# ML estimates

We ran ML-r²SCAN+rVV10 on Ir (001) bonded to AlPO₄ (10−12) (berlinite type) and found that its vertical distance across the interface is 1.74 Å.